Values estimated by a neural network for real and hypothetical materials (not simulated directly).

lanthanum rhodium silver carbide La₂RhAgC (space group P4/mmm, tetragonal) by ML-r2SCAN => shear modulus μ 37 GPa